Output of a DFT surrogate (not first-principles results):

| Crystal | Space group | Method | Estimated band gap [eV] |
|---|---|---|---|
| MgZrSnO4 | P21/c | ML-r2SCAN+rVV10 | 2.27 |
| SnBiS3 | P21/c | ML-r2SCANh | 1.50 |
| Sr15VNiO18 | P-4m2 | ML-r2SCAN+U | 1.11 |
| V3Fe5Zn2 | P4/nmm | ML-r²SCAN | 0.00 |
| Zr6Ga2Bi | I-43d | ML-r²SCAN | 0.00 |
| NbRu3P2 | Pmc21 | ML-r²SCAN | 0.00 |
| YZrAsS5 | P21/c | ML-r2SCAN+rVV10 | 1.53 |
| Ni7TeSb2As2 | I4/mmm | ML-r²SCAN | 0.00 |